Surrogate-model predictions

Within ML-predicted DFT-r2SCAN, Ti_i diffusion in orthorhombic Si2N2O (Cmc2_1) (q = +1) is found to have a migration barrier of 0.78 eV. Hf on Al's site next to Zn on Al's site in rhombohedral LaAlO3 (R-3c) was studied in estimated DFT-HSE06, where its binding energy Eb for neutral defects (positive = bound) equals 4.96 eV. Within ML-predicted DFT-HSE06, La on Si's site next to Se on N's site in β-Si3N4 (P63/m) is found to have a binding energy Eb for (La_Si-Se_N)^+2 from La_Si^+1 + Se_N^+1 (positive = bound) of 0.44 eV. Within ML-predicted DFT-HSE06, Ga on O's site next to Te on O's site in alpha-quartz SiO2 (P3221) is found to have a binding energy Eb for n-type limit, EF = Ec (positive = bound) of 0.75 eV. Within surrogate DFT-HSE06, Re_i diffusion in zinc-blende ZnTe (F-43m) (q = +2) is found to have a migration barrier of 1.31 eV. S_i diffusion in fluorite-type CaF2 (Fm-3m) (q = 0) was studied in ML-DFT-HSE06, where its migration barrier equals 0.83 eV. Within ML-DFT-HSE06, S migration by the interstitial mechanism in GaSb (F-43m) (zinc-blende, charge 0) is found to have a migration barrier of 0.91 eV. Within ML-DFT-HSE06, Al on Hf's site next to Mo on Hf's site in HfO2 (Pca21) is found to have a binding energy Eb for (Al_Hf-Mo_Hf)^-5 from Al_Hf^-1 + Mo_Hf^-4 (positive = bound) of -0.25 eV. Within ML-estimated DFT-HSE06, the Si_C–Ni_i pair in 4H-SiC (P6_3mc) is found to have a binding energy Eb for n-type limit, EF = Ec (positive = bound) of 0.48 eV. Vacancy-assisted diffusion of substitutional lithium on gallium sites in β-Ga2O3 (C2/m) (q = -5) was studied in estimated DFT-HSE06, where its migration barrier equals 1.64 eV. Within ML-DFT-r2SCAN, Sb_i diffusion in diamond-cubic Ge (Fd-3m) (q = +3) is found to have a migration barrier of 1.4 eV. Within estimated DFT-HSE06, the Mn_Zr–Si_Hf pair in HfZrO4 (Pc) (modeled as an ordered alloy) is found to have a binding energy Eb for (Mn_Zr-Si_Hf)^+3 from Mn_Zr^+2 + Si_Hf^+1 (positive = bound) of 0.54 eV. The Be_Zn–F_O pair in wurtzite ZnO was studied in ML-DFT-HSE06, where its binding energy Eb for (Be_Zn-F_O)^+1 from Be_Zn^0 + F_O^+1 (positive = bound) equals 0.21 eV. The La_In–Zn_Ga pair in InGaZnO4 (P2/m) (modeled as an ordered alloy) was studied in surrogate DFT-HSE06 (remark: shallow levels aren't counted), where its ε(0/-1) − Ev equals 0.69 eV. Within ML-estimated DFT-HSE06, the Cl_O–N_i pair in bixbyite In2O3 is found to have a binding energy Eb for (Cl_O-N_i)^+3 from Cl_O^+1 + N_i^+2 (positive = bound) of -1.39 eV. Within ML-DFT-r2SCAN, Si_i diffusion in zinc-blende GaAs (F-43m) (q = +1) is found to have a migration barrier of 0.87 eV.